* SnNb2AgO7F (space group P21): ML-HSE06 estimated bandgap energy 3.50 eV
* tetragonal Li1 Ni1 S4 V2 (space group P4/mmm): ML-HSE06 estimated bandgap energy 0.20 eV